A fitted model's guesses for known or invented materials

Compound & Symmetry & Functional & Plasma frequency ω_p [eV] \\
\hline
WFe2Ni9 & P4/mmm & ML-r²SCAN & 2.35 \\
rhombohedral Hf₅Ru₆Al & R3̄ & ML-r²SCAN & 3.63 \\
monoclinic Sc₆Ga₂SiPt₁₅ & C2/m & ML-r²SCAN & 2.75 \\
trigonal TaCo₃Ga₂ & P3̄m1 & ML-r²SCAN & 2.50 \\